Estimated by a model fitted to DFT

With estimated HSE06, we obtain for the (Sb(C) + V(Si)) complex in 4H-silicon carbide (P63mc) (remark: shallow levels aren't counted) a charge-state transition level (1−/2−) under the CBM of 0.43 eV.